Cs7NaMn4F24 (P2_1) by ML-r2SCAN+U => m*_DOS,h 19 m₀
Rb2Sr(CO3)2 (R-3m) by ML-DFT-r2SCAN => m*_DOS,h 5 m₀
Na5InF8 (I-4) by ML-DFT-r2SCAN => m*_DOS,h 25 m₀
Na2As5O3(SCN)2F9 (P-1) by ML-r2SCAN+rVV10 => m*_DOS,h 7 m₀